Estimates, from a fitted model

Columns: ML-estimated high-frequency permittivity; ML-estimated linear thermal expansion coefficient [10⁻⁶/K]
NaGa(CN)4 is 2.02 16.9
SiH4 is 2.37 32.7
Tl4Sn3Te2N3Cl15 is 4.05 27.4
TbFeS3 is 9.8 13.1
P63/mmc SbF5 is 2.03 26.5
Bi0.7Fe0.3N is 13.0 10.4
CuAl0.17Ga0.83Te2 is 9.3 9.4
Al(LaTe2)3 is 8.7 14.2